A fitted model's guesses (not simulated directly)

BaNi2O4 [P21/m] by ML-DFT (r2SCAN) -> average speed of sound 3.08 km s⁻¹
Ca2Pt3AgSi4 [P-4m2] by ML-DFT (r2SCAN) -> average speed of sound 2.59 km s⁻¹
La₂ZnGa₃ [Fmmm] by ML-DFT (r2SCAN) -> average speed of sound 3.06 km s⁻¹
La₂Y₂Mg₃In [P2/m] by ML-DFT (r2SCAN) -> average speed of sound 2.48 km s⁻¹
BaRhFeF7 [C2] by ML-r2SCAN+U -> average speed of sound 2.31 km s⁻¹
Y₂ScCo₂₅Si₂B₁₂ [Pmc2₁] by ML-DFT (r2SCAN) -> average speed of sound 4.50 km s⁻¹
Al₅P [P-62m] by ML-DFT (r2SCAN) -> average speed of sound 3.40 km s⁻¹
VMo₅Si₄ [P4/m] by ML-DFT (r2SCAN) -> average speed of sound 4.67 km s⁻¹
PuRuB4 [Pbam] by ML-DFT (r2SCAN) -> average speed of sound 4.79 km s⁻¹
Ru₂AuAg₃ [P4/mmm] by ML-DFT (r2SCAN) -> average speed of sound 2.27 km s⁻¹
Ba₂Co₁₃Te₇Pt₂ [P6₃/mmc] by ML-DFT (r2SCAN) -> average speed of sound 2.22 km s⁻¹
V4Ga5In [C2/m] by ML-DFT (r2SCAN) -> average speed of sound 3.27 km s⁻¹
La2IrAuAl6 [P4mm] by ML-DFT (r2SCAN) -> average speed of sound 2.97 km s⁻¹
M'-GdTaO₄ by ML-DFT (r2SCAN) -> average speed of sound 3.27 km s⁻¹
Sr₂Bi₂O₂Te₃ [C2/m] by ML-r2SCAN+rVV10 -> average speed of sound 1.93 km s⁻¹
PdIr₃O₈ [Immm] by ML-DFT (r2SCAN) -> average speed of sound 3.37 km s⁻¹
Ta₅ZnMo₆ [Immm] by ML-DFT (r2SCAN) -> average speed of sound 2.73 km s⁻¹
La2ZnSi [P21/m] by ML-DFT (r2SCAN) -> average speed of sound 2.48 km s⁻¹
Sr2Ca6AgSe9 [P-3m1] by ML-DFT (r2SCAN) -> average speed of sound 2.80 km s⁻¹
ZrNbB3 [Cmcm] by ML-DFT (r2SCAN) -> average speed of sound 6.37 km s⁻¹
Ba₄V₃MgO₁₂ [Im-3m] by ML-DFT (r2SCAN) -> average speed of sound 4.23 km s⁻¹
Sr₂DyO₃ [Immm] by ML-DFT (r2SCAN) -> average speed of sound 3.61 km s⁻¹
CdRhBi₃ [Cmmm] by ML-r2SCAN+rVV10 -> average speed of sound 1.32 km s⁻¹
ScTi5CrC6 [P63/mmc] by ML-DFT (r2SCAN) -> average speed of sound 6.29 km s⁻¹